Machine-learning estimates, not calculations

ML-predicted r²SCAN+rVV10 predicts that P63/mmc Ru2B3(10-12) on P63/mmc Zr2InN(0001) has a work of separation of 5 J/m².